Machine-learning estimates for real and hypothetical materials.

Formula  Space group  System  Functional  Remark  Result
CdSiAsP  I212121  -  ML-HSE  -  ε_inf 9.8
Mn2SiO4  Fd-3m  -  ML-r2SCAN+U  -  formation enthalpy -2.48 eV/atom
Zn2Cu2Ni3B2Rh3  Cmcm  -  ML-r²SCAN  -  B0 206 GPa
MnCoCu2P4N8  P-1  -  ML-r²SCAN  -  B0 188 GPa
amorphous Sb25Se63Al12  -  -  ML-r²SCAN  a learned potential made the glass  dielectric constant κ (static) 20.9
AuGa2(10-11) slab  P63/mmc  -  ML-GGA-PBEsol  -  specific surface energy 0.82 J m⁻²
Sr6Si2Ag2Se3S8  P-1  -  ML-r2SCAN and r2SCAN+rVV10  -  static dielectric constant κ 12.4
YSc3AgPt3  P3  -  ML-r²SCAN  -  ωp 2.42 eV
Sc5Si2As  I4/mcm  arsenic–silicon anti-site defect pair, charge: 0  ML-r²SCAN  -  close anti-site pair energy 0.46 eV
Zr2Ag21B6  Fm-3m  silver–zirconium anti-site defect pair, charge: 0  ML-r²SCAN  -  close anti-site pair energy 1.12 eV
Rb2Li2SbI3  P-1  -  ML-r2SCAN+rVV10  -  rigidity modulus 6.6 GPa
a-In0.31Ag0.08Ge0.36Te0.25  -  -  ML-r2SCAN+rVV10  a learned potential made the glass  formation energy -0.02 eV/atom
arsenious sulfide(610) slab  Pnma  -  ML-r2SCAN+rVV10  -  ionization potential (IP) 5.70 eV
Cd0.125Mg0.875Se/In0.125Al0.5Ga0.375As0.25Sb0.75 heterojunction grown on GaSb(001)  -  -  ML-HSE06+SOC  this method failed a lab check  valence band offset (Cd0.125Mg0.875Se relative to In0.125Al0.5Ga0.375As0.25Sb0.75) -1.93 eV
Zn3TiGe2As6  Pna21  -  ML-HSE  -  predicted VBM–CBM gap 1.16 eV
Hg4BeSe5  I-4  I atom occupying a Se lattice site  ML-r2SCAN+rVV10 with HSE06 band edges  further charges may be stable  trap level Et − Ev (+/0) 0.61 eV
Li2BaTi3(10-10) slab  P6/mmm  -  ML-r²SCAN  -  specific surface energy 0.55 J m⁻²
Mg2Sc(PN2)N2  P-3m1  -  ML-r²SCAN  -  rigidity modulus 119 GPa
La3Y2TaN6  C2/m  neutral La vacancy defect, La-rich  ML-r²SCAN  -  energy of formation 2.40 eV
AlO(NbO3)  Pnma  (010) surface  ML-r²SCAN  -  ionization potential (IP) 7.70 eV
MoTc2Al(211) slab  P42/mmc  -  ML-r²SCAN  -  specific surface energy 2.74 J m⁻²
Dy3Sc3Pb2SeS(0001) slab  R3m  -  ML-r2SCAN+rVV10  -  vacuum work function 3.43 eV
Ba3PdAu  Amm2  gold–barium anti-site defect pair, charge: 0  ML-r²SCAN  -  close anti-site pair energy 2.26 eV
Rb2Al2GeTeO9  P21/m  -  ML-HSE  -  predicted VBM–CBM gap 4.67 eV
a-Ga0.19Ge0.65Sb0.16  -  -  ML-HSE  a learned potential made the glass  predicted band gap excluding tail states 1.55 eV
NaLuP2S6  P6322  -  ML-r²SCAN  -  formation enthalpy -1.04 eV/atom
Hf10Ge4P8SbTe  Pmm2  -  ML-r²SCAN  -  predicted VBM–CBM gap 0.00 eV
TbZnGa(0001) slab  P63/mmc  -  ML-r²SCAN  -  vacuum work function 2.35 eV
a-Si0.91Ba0.09O1.91  -  -  ML-r2SCAN+rVV10  a learned potential made the glass  mass density (ρ) 2.59 g/cm3
Rb4Li4CrMo3O16  P-43m  -  ML-r2SCAN+rVV10  -  predicted VBM–CBM gap 3.41 eV
RhMg  Pnma  -  ML-DFT-LDA  -  rigidity modulus 53 GPa
LaScZn2  P4/mmm  -  ML-r²SCAN  -  ωp 3.92 eV